Machine-learning estimates for known or invented materials (not first-principles results):

ML-optB86b-vdW predicts that B20-type MnGe has an E_form of -0.07 eV atom⁻¹.